# Learned estimates of DFT results for possibly hypothetical materials (not calculations)

crystal & space group & method & result \\
\hline
rhombohedral PaLiCSe & #166 & ML-DFT-r2SCAN & electronic permittivity by r2SCAN 11.1 \\
monoclinic Hg$_2$Cs$_2$Se$_2$O & #14 & ML-DFT-r2SCAN & electronic permittivity by r2SCAN 4.82 \\
tetragonal TcFrO$_4$ & #141 & ML-DFT-r2SCAN & electronic permittivity 2.65 \\
orthorhombic Li$_2$Ge$_2$O$_5$ & #37 & ML-DFT-HSE06 & electronic permittivity 2.72 \\
monoclinic Tb$_2$NBr$_3$ & #12 & ML-DFT-r2SCAN & electronic permittivity by r2SCAN 4.27 \\
ZrTi3Ga4O14 & P21/m & ML-DFT-r2SCAN & electronic permittivity by r2SCAN 4.69 \\
orthorhombic AgLiGe$_2$O$_5$ & #37 & ML-DFT-r2SCAN & electronic permittivity by r2SCAN 3.34 \\
monoclinic CrSbO$_4$ & #12 & ML-r2SCAN+rVV10 and PBEsol+U & electronic permittivity 4.97 \\
hexagonal GeSe & #186 & ML-DFT-HSE06 & electronic permittivity 8.7 \\
triclinic Ti$_3$Al$_4$O$_{12}$ & #2 & ML-DFT-r2SCAN & electronic permittivity by r2SCAN 4.64 \\
cubic BiPdSc & #216 & ML-r2SCAN and r2SCAN+rVV10 & electronic permittivity 20.6 \\
CsAgHfSe2S & P21/m & ML-DFT-r2SCAN & electronic permittivity by r2SCAN 6.49 \\